amorphous Sr56Se26Ta18 oxynitride with 23% N | ML-DFT (r2SCAN) (remark: a learned potential made the glass) | formation energy -2.41 eV/atom
amorphous SiTaON (21.8 at.% Si, 11.7 at.% Ta, 53.9 at.% O and 12.6 at.% N) | ML-DFT (r2SCAN) (remark: a learned potential made the glass) | formation energy -2.49 eV/atom
amorphous Ga19Ge4Te28Se49 | ML-r²SCAN+D3 (remark: a learned potential made the glass) | formation energy -0.25 eV/atom
amorphous tantalum silicon yttrium oxynitride (Ta₀.₄₃Si₀.₃₉Y₀.₁₈O₁.₅₁₉N₀.₄₀₄) | ML-DFT (r2SCAN) (remark: a learned potential made the glass) | formation energy -2.64 eV/atom
amorphous Te₀.₉Al₀.₀₇Sb₀.₀₃ | ML-r²SCAN+D3 (remark: a learned potential made the glass) | formation energy 0.04 eV/atom
amorphous Si62Sc16Mg14Y8 oxynitride with 26% N | ML-DFT (r2SCAN) (remark: a learned potential made the glass) | formation energy -2.58 eV/atom
amorphous Sb11Si8S81 | ML-r²SCAN+D3 (remark: a learned potential made the glass) | formation energy -0.14 eV/atom
amorphous magnesium tin lanthanum oxynitride (Mg₀.₄₃Sn₀.₄₂La₀.₁₅O₀.₈₆N₀.₄₂₃) | ML-DFT (r2SCAN) (remark: a learned potential made the glass) | formation energy -1.91 eV/atom
amorphous Si₀.₉₇Sr₀.₀₃Ox | ML-DFT (r2SCAN) (remark: a learned potential made the glass) | formation energy -2.93 eV/atom
amorphous silicon lanthanum scandium oxynitride (Si₀.₆₃La₀.₂₁Sc₀.₁₆O₁.₂₅₃N₀.₃₇₄) | ML-DFT (r2SCAN) (remark: a learned potential made the glass) | formation energy -2.75 eV/atom
amorphous Ta₀.₄₈Si₀.₃₁Mg₀.₁₄Sr₀.₀₇O₂.₀₃ | ML-DFT (r2SCAN) (remark: a learned potential made the glass) | formation energy -2.99 eV/atom
amorphous Si80Al14Sr6 oxide | ML-DFT (r2SCAN) (remark: a learned potential made the glass) | formation energy -2.97 eV/atom